- C₄H₆CdBrN₂O₄P (P1̄, No. 2): ML-r2SCAN+rVV10 hole mass 6.4 m_e
- Sb₄Se₃S₃ (Pmc2₁, No. 26), substitutional F on the Se site (F(Se)), in the growth regime where the defect forms most readily: ML-r2SCAN+rVV10 with HSE06 band edges (remark: further charges may be stable) formation energy with Fermi level in mid gap 0.33 eV